Estimated by a model fitted to DFT

Task: estimate the surrogate HSE06 result for interstitially diffusing Cr carrying total charge 0 in Si [Fd-3m] (diamond-cubic).
Answer: hopping barrier for long-range diffusion 0.86 eV

Q: What does estimated HSE06 give for the Mn interstitial as a nearest neighbour of Te on the O sublattice in Hf0.5Zr0.5O2 in hafnia's polar orthorhombic form, with Hf and Zr in alternate (001) planes (remark: shallow levels aren't counted)?
A: The +3/+2 ionization level above the VBM is 2.22 eV.

Q: What does ML-estimated HSE06 give for Cl substituting for C adjacent to F on the C sublattice in 4H-SiC?
A: The energy released by the reaction Cl_C(-1) + F_C(+1) → Cl_C–F_C(0) is 1.86 eV.

Task: estimate the surrogate HSE06 result for a single Ta atom replacing Hf adjacent to P at a site normally held by Hf in monoclinic HfO2.
Answer: binding energy (positive if they attract) (between neutral defects) 1.15 eV

Task: estimate the surrogate HSE06 result for a single Li atom replacing Al in the first coordination shell of a vacancy on the Al sublattice in wurtzite AlN (remark: shallow levels aren't counted).
Answer: -1/-2 level, VBM-referenced 2.27 eV

Q: What does surrogate HSE06 give for substitutional F on the O sublattice paired with substitutional Hf on the Mg sublattice in MgO [Fm-3m] (remark: shallow levels aren't counted)?
A: The transition level above valence band (+2/+1) is 4.93 eV.

Task: estimate the surrogate r2SCAN result for the As interstitial carrying total charge +3 in Al2O3 [R-3c] (corundum).
Answer: migration enthalpy 3.05 eV

Task: estimate the ML-predicted r2SCAN result for Sn atom at an interstitial site with charge +4 in ZrO2 [P42/nmc] (tetragonal).
Answer: diffusion barrier 2.63 eV

Q: What does ML-HSE06 give for interstitial Cu next to interstitial Li in beta-Ga2O3?
A: The binding energy of the neutral pair is 0.93 eV.

Task: estimate the ML-predicted HSE06 result for the 1NN complex of Mg on the Si sublattice with Lu on the Si sublattice in α-quartz SiO2 [P3221].
Answer: binding energy of the +1 complex 2.6 eV

Task: estimate the ML-estimated r2SCAN result for Ge_B bound to a nearest-neighbour B vacancy carrying total charge 0 in BAs (zinc-blende).
Answer: rate-limiting migration barrier 3.89 eV

Task: estimate the ML-HSE06 result for a missing N atom beside F replacing a N atom in α-GaN.
Answer: binding energy with the Fermi level at the valence band's top -1.54 eV

Q: What does estimated r2SCAN give for Fe_i [0] in In2O3 [Ia-3] (bixbyite)?
A: The diffusion barrier is 0.85 eV.

Task: estimate the estimated r2SCAN result for Lu migration by the interstitial mechanism in HfSiO4 [I41/amd] (zircon-type, charge +3).
Answer: diffusion barrier 0.8 eV

Q: What does surrogate HSE06 give for F at an O site next to a N interstitial in wurtzite ZnO?
A: The fixed-charge binding energy for F_O(+1) + N_i(-1) → F_O–N_i(0) is 1.16 eV.

Task: estimate the surrogate HSE06 result for a nearest-neighbor pair of a Co interstitial and a Cl atom occupying a S site in 2H-MoS2.
Answer: binding energy (attraction positive) for Cl_S(0) + Co_i(0) → Cl_S–Co_i(0) 0.29 eV